crystal	functional	remark	effective gate work function φm,eff [eV]
crystalline Au₃MoN₄ deposited on a-HfSiO₄	ML-r2SCAN meta-GGA	a learned potential made the glass; this method failed a lab check	4.72